Sc₃GaTe₂ [Immm]; ML-r2SCAN+rVV10, from the Fermi surface; mean plasma energy ħω_p: 2.31 eV
Sc₃Zn₂Cr₂Pt₆ [P4/n]; ML-DFT-r2SCAN; K0: 157 GPa
non-crystalline Si₀.₇Y₀.₂₃Ta₀.₀₇O₁.₉₂; ML-DFT-r2SCAN (remark: a learned potential made the glass); energy of formation: -3.10 eV atom⁻¹
Ta2V4PtAl [Pmmm]; ML-DFT-r2SCAN; predicted band gap: 0.00 eV
Y₃Co₂ [Cmcm]; ML-DFT-r2SCAN; ωp: 1.69 eV
InW₂O₄ [P6̄m2]; ML-DFT-r2SCAN; predicted band gap: 0.00 eV
Pm-3n Nb3Ge(100) on Pmn21 Cu2HgSiSe4(110); ML-r2SCAN+rVV10 with HSE06 band edges (remark: this method failed a lab check); electron injection barrier: 0.27 eV
InNbBO₃N [P3]; ML-DFT-r2SCAN; K0: 37.4 GPa
CsCuCrTeSe2 [P21/m]; ML-r2SCAN+rVV10; predicted band gap: 0.00 eV
(0001)-oriented KBaB₃O₆ surface [P6₃22]; ML-DFT-r2SCAN; surface energy per unit area: 0.40 J m-2
NaGa2I3 [I4/mmm]; ML-r2SCAN+rVV10; formation energy per atom: -0.66 eV atom⁻¹
AgAlGeO₄ [R3c], La-on-Ag substitution; ML-r2SCAN with HSE06 band edges (remark: further charges may be stable); ε(+1/0) − Ev: 3.12 eV
(112)-oriented LaPdSiN surface [P4/nmm]; ML-DFT-r2SCAN; workfunction: 3.16 eV
B₁₁H₁₃N₅ [C2/c]; ML-r2SCAN+rVV10; predicted band gap: 3.89 eV
Sr₃Nb₆AgN₅ [P2₁/c]; ML-DFT-r2SCAN; ωp: 2.25 eV
amorphous Al74Ag26 oxide; ML-DFT-r2SCAN (remark: a learned potential made the glass); dielectric constant κ (static): 9.8